| formula | symmetry | theory | vibrational free energy F_vib at T = 600 K [meV per atom] |
|---|---|---|---|
| triclinic BaGa2P4O14 | P-1 | ML-r2SCAN meta-GGA | 1 |
| cubic AgSc4Er | F-43m | ML-r2SCAN meta-GGA | -190 |
| orthorhombic BeSr2As2 | Cmc21 | ML-r²SCAN+rVV10 | -156 |
| triclinic C18H20LiN4O6 | P-1 | ML-r²SCAN+rVV10 | 141 |
| tetragonal SnCa4Sb | P4/mmm | ML-r2SCAN meta-GGA | -194 |
| BTeIF8 | R3m | ML-r²SCAN+rVV10 | -95 |
| orthorhombic LuO2H2F | Pnma | ML-r²SCAN+rVV10 | 50 |
| CsPH2SO3 | P21/c | ML-r2SCAN meta-GGA | -7 |